To the reader: each result here is what a machine-learned model estimates the named functional would give, not a calculation or measurement. Some random noise has been added.

For a system consisting of the lithium–zirconium complex (Li_{i}–Zr_{Ge}) in α-Ge, the ML-estimated hybrid DFT (HSE06) E_bind for neutral pair from neutral constituents (energy released on pairing) is about 1.0 eV.
The binding energy Eb (> 0 is attractive) for neutral defects for a molybdenum–barium defect pair (Mo_i–Ba_Ge) in diamond-cubic Ge (#227), according to ML-estimated hybrid DFT (HSE06), is 2.62 eV.
With ML-estimated hybrid DFT (HSE06), the binding energy (positive if they attract) (between neutral defects) for interstitial Hf next to interstitial O in diamond cubic Si (Fd-3m) is 0.5 eV.
The value we adopt for the ML-estimated hybrid DFT (HSE06) pair binding energy (neutral defects, > 0 is attractive) of substitutional titanium next to substitutional lanthanum in silicon is 3.0 eV.
Going by ML-estimated hybrid DFT (HSE06), the binding energy (neutral pair from neutral constituents, energy cost of separating the pair) for Ga on Si's site next to interstitial Cu in zinc-blende SiGe (F-43m, an ordered alloy) should be about 1.3 eV.
Estimated binding energy (positive if they attract) (between neutral defects) for the yttrium-zirconium pair (Y_Ge–Zrᵢ) in Ge (ML-estimated hybrid DFT (HSE06)): about 2.1 eV.
[ML-estimated hybrid DFT (HSE06)] The incremental interstitial binding energy for the defect in diamond-cubic Ge (Fd-3m) made by adding Ag at an interstitial site to the SV complex (remark: all defects neutral) is 3.36 eV.
The value we adopt for the ML-estimated hybrid DFT (HSE06) binding energy (neutral pair from neutral constituents, positive if bound) of the platinum-niobium pair (Pt_i–Nb_i) in zinc blende Si0.5Ge0.5 (F-43m, an ordered alloy) is 0.91 eV.
We consider a Nb–Se defect pair (Nb_Si–Se_Ge) in zinc blende SiGe (#216, ordered arrangement of the alloy atoms), for which the ML-estimated hybrid DFT (HSE06) pairing energy (positive = bound) for neutral pair from neutral constituents is 1.5 eV.
For reference, the ML-estimated hybrid DFT (HSE06) pairing energy (neutral pair from neutral constituents, positive = bound) for a pair made of C replacing Ge and Na replacing Si in zinc-blende SiGe (long-range-ordered alloy) is 1.6 eV.
For reference, the ML-estimated hybrid DFT (HSE06) cluster binding energy (isolated neutral vacancy and dopants minus the neutral cluster) for a complex of one vacancy and three Se and one S on adjoining lattice sites in diamond cubic silicon is 10.70 eV.
ML-estimated hybrid DFT (HSE06) puts the binding energy (positive if they attract) (between neutral defects) for Nb$_{\mathrm{i}}$–As$_{\mathrm{Ge}}$ in zinc-blende Si$_{0.5}$Ge$_{0.5}$ (F$\bar{4}$3m, no. 216, compositionally ordered alloy) at 0.6 eV.
We consider a single Zn2CV defect in silicon, for which the ML-estimated hybrid DFT (HSE06) total binding energy (neutral cluster relative to all its separate neutral parts, positive if bound) is 3.86 eV.
Applied to Zn on Ge's site next to interstitial Al in zinc-blende SiGe (F-43m, an ordered alloy), ML-estimated hybrid DFT (HSE06) gives the binding energy (positive if they attract) (between neutral defects) as 2.19 eV.
